Estimates, from a fitted model

Columns: ML-estimated rigidity [GPa]; ML-estimated thermal conductivity [W/(cm K)]; ML-estimated Debye temperature θ_D [K]; ML-estimated enthalpy of formation [eV/atom]
Ru2Cu, 108 0.51 443 0.11
Al₃Mg₈Si, 24.8 0.36 397 -0.09
SnCdP₁₄, 25.7 0.027 331 -0.07
SnSiW, 131 0.32 441 -0.07
CoCaCd, 25.9 0.15 237 -0.11
LaO₂Tl, 27.1 0.018 222 -2.5
CaLiF₃, 44.1 0.038 548 -3.8
Ir₉AlLa₂, 73 0.09 225 -0.49